Surrogate-model predictions for real and hypothetical materials (not first-principles results):

ML-DFT (r2SCAN) run on monoclinic PrRuN2 (Cc, #9), neutral nitrogen vacancy, N-rich growth conditions finished: defect formation enthalpy ΔHf = 1.1 eV
ML-DFT (r2SCAN) run on rhombohedral Zn2Rh3In2 (R3m, #160), neutral indium vacancy, In-rich growth conditions finished: defect formation enthalpy ΔHf = 2.2 eV
ML-DFT (r2SCAN) run on K2Mo2O7 (P-1), neutral K vacancy, K-rich finished: defect formation enthalpy ΔHf = 5.8 eV
ML-DFT (r2SCAN) run on HgAuS (C2/m), neutral S vacancy, S-rich finished: defect formation enthalpy ΔHf = 1.4 eV
ML-r2SCAN+rVV10 run on tetragonal K3Ca6Zn3Sb3P4 (I-4, #82), neutral antimony vacancy, Sb-rich growth conditions finished: defect formation enthalpy ΔHf = 3.4 eV
ML-r2SCAN+rVV10 run on trigonal Sn3TeSe2 (P3m1, #156), neutral selenium vacancy, Se-rich growth conditions finished: defect formation enthalpy ΔHf = 2.3 eV
ML-DFT (r2SCAN) run on MnSi (P213), neutral Si vacancy, Si-rich finished: defect formation enthalpy ΔHf = 2.2 eV
ML-DFT (r2SCAN) run on monoclinic Cs2K2OsO4 (C2/m, #12), neutral osmium vacancy, Os-rich growth conditions finished: defect formation enthalpy ΔHf = 2.3 eV
ML-hybrid DFT (HSE06) run on tetragonal BaMoO4 (I41/a, #88), neutral oxygen vacancy, O-rich growth conditions finished: defect formation enthalpy ΔHf = 5.2 eV
ML-DFT (r2SCAN) run on orthorhombic PtSn3 (Cmce, #64), neutral tin vacancy, Sn-rich growth conditions finished: defect formation enthalpy ΔHf = 0.7 eV
ML-DFT (r2SCAN) run on tetragonal CuGeO3 (I41/amd, #141), neutral oxygen vacancy, O-rich growth conditions finished: defect formation enthalpy ΔHf = 3.3 eV
ML-DFT (r2SCAN) run on hexagonal Sr3Ga4Al2 (P-6m2, #187), neutral gallium vacancy, Ga-rich growth conditions finished: defect formation enthalpy ΔHf = 1.7 eV